Estimates, from a fitted model

# ML-estimated volume per atom [Å³]; ML-estimated formation enthalpy [eV/atom]
AgAsC2N2Cl2F6 = 16.98 -1.04
W0.98S0.02 = 15.75 -0.01
In0.03Ga0.97As = 22.8 -0.40
YH4C2O3 = 9.74 -1.37
TaSi0.9Sn0.1As = 16.38 -0.52
SnRb4As2S8 = 29.4 -0.90
Rb5Li2PrF10 = 17.39 -3.31
Zr2Cs3As5S18 = 27.3 -0.75
La7CsTe11 = 34.5 -1.77
AgPb4Br0.05Cl0.95O4 = 21.3 -1.02
SrGa2P2O8F2 = 11.95 -2.83
BaH4N2 = 12.29 -0.55
P3H8WSe3Br3 = 18.42 -0.25
Co4Ga4O25Re4 = 10.41 -1.70
C26H12Br4FeO2Se12 = 16.54 0.12
InLaI3 = 40.1 -1.37
NdKO2 = 17.65 -2.93
AlHoB4 = 10.17 -0.57
Lu5Nb5Sn0.7Ge0.3 (No. 187) = 22.6 -0.24
Mo2Eu3LiO9 = 12.55 -2.82
Mo2ScKS8 = 25.0 -0.97
Si2N = 13.87 -0.45
CoMnAgO4 = 11.03 -1.34
Hf2Br = 23.1 -0.86